| formula | symmetry | case | method | remark | result |
|---|---|---|---|---|---|
| In0.6875Ga0.3125As0.75P0.25/In0.6875Ga0.3125P on GaAs(001) | - | - | ML-HSE06+SOC | this method failed a lab check | CBM of In0.6875Ga0.3125P relative to In0.6875Ga0.3125As0.75P0.25 0.37 eV |
| Y2Ni3Sn3S7 | P2 | - | ML-r2SCAN | - | modulus of rigidity 33.2 GPa |
| a-S73Sb21Ge6 | - | - | ML-r2SCAN+D3 | a learned potential made the glass | energy of formation -0.11 eV/atom |
| AlxGa1−xAs (x = 0.9375)/ZnxMg1−xS (x = 0.1875), strained to GaAs (110) | - | - | ML-HSE06+SOC | this method failed a lab check | VBM of Al0.9375Ga0.0625As relative to Zn0.1875Mg0.8125S 2.11 eV |
| YRbS | C2/m | - | ML-r2SCAN | - | predicted band gap 0.00 eV |
| BeRu4Si3 | Im-3m | - | ML-PBEsol | - | formation energy -0.66 eV/atom |
| La6BMoAs10Rh14 | P-3m1 | - | ML-r2SCAN | - | bulk elastic modulus 148 GPa |
| Tl2Am2Se2O9 | P21/c | point defect v_Tl^{0}, Tl-rich conditions | ML-r2SCAN | - | formation energy E_f 1.26 eV |
| a-Si0.8Mg0.2OxNy (N/(N+O) = 0.5) | - | - | ML-r2SCAN+rVV10 | a learned potential made the glass | density 2.81 g/cm3 |
| a-HfO2-TiO2-La2O3-BaO (31.4 mol% TiO2, 16.3 mol% La2O3 and 5.8 mol% BaO, balance HfO2) | - | - | ML-r2SCAN+rVV10 | a learned potential made the glass | formation energy E_f -3.65 eV/atom |
| Ho2Co2Hg | Immm | - | ML-r2SCAN | - | formation energy -0.24 eV/atom |
| CuGaSe2(110)/SrN2O6(111) junction | - | - | ML-r2SCAN+rVV10 with HSE06 band edges | - | VBM of CuGaSe2 relative to SrN2O6 4.52 eV |